{"compound": "amorphous Si50Y41Ca9 oxynitride with 20% N", "method": "ML-r2SCAN+rVV10", "remark": "a learned potential made the glass", "formation energy E_f [eV/atom]": -3.01}
{"compound": "amorphous Bi₀.₅₂W₀.₄₈O₂.₂₂", "method": "ML-r2SCAN+rVV10", "remark": "a learned potential made the glass", "formation energy E_f [eV/atom]": -1.92}
{"compound": "amorphous Ni60Y40 oxynitride with 42% N", "method": "ML-r2SCAN+rVV10", "remark": "a learned potential made the glass", "formation energy E_f [eV/atom]": -1.79}
{"compound": "amorphous Fe53Co29B18", "method": "ML-DFT-r2SCAN", "remark": "a learned potential made the glass", "formation energy E_f [eV/atom]": 0.02}
{"compound": "amorphous P₀.₅₈Sb₀.₃₆Te₀.₀₆", "method": "ML-r2SCAN+rVV10", "remark": "a learned potential made the glass", "formation energy E_f [eV/atom]": 0.14}
{"compound": "amorphous Ga₀.₃₆Zn₀.₃₆Si₀.₂₈O₁.₄₆", "method": "ML-r2SCAN+rVV10", "remark": "a learned potential made the glass", "formation energy E_f [eV/atom]": -2.19}
{"compound": "amorphous Ge10Se39Te51", "method": "ML-r2SCAN+rVV10", "remark": "a learned potential made the glass", "formation energy E_f [eV/atom]": 0.03}
{"compound": "amorphous B57Co37Zr6 oxynitride with 65% N", "method": "ML-r2SCAN+rVV10", "remark": "a learned potential made the glass", "formation energy E_f [eV/atom]": -1.19}
{"compound": "amorphous Ta83Ni17 oxide", "method": "ML-r2SCAN+rVV10", "remark": "a learned potential made the glass", "formation energy E_f [eV/atom]": -2.91}
{"compound": "amorphous Zr₀.₅₄Hf₀.₃₁P₀.₁₅", "method": "ML-DFT-r2SCAN", "remark": "a learned potential made the glass", "formation energy E_f [eV/atom]": -0.37}
{"compound": "amorphous Zr43W29Si12Mo16", "method": "ML-DFT-r2SCAN", "remark": "a learned potential made the glass", "formation energy E_f [eV/atom]": 0.01}
{"compound": "amorphous Sb22Zr43Se35", "method": "ML-r2SCAN+rVV10", "remark": "a learned potential made the glass", "formation energy E_f [eV/atom]": -0.91}